Machine-learning estimates, not calculations

compound & case & method & binding energy (positive if they attract) (between neutral defects) [eV] \\
\hline
baddeleyite-type HfO2 & complex of Re in place of one Hf atom and an extra, interstitial Cu atom & ML-HSE06 & 1.18 \\